# Machine-learning estimates for materials that may not exist

rhombohedral ScTmO₃ (space group R-3, No. 148)
functional: ML-r²SCAN
remark: 4f levels left out
estimated band gap: 5.15 eV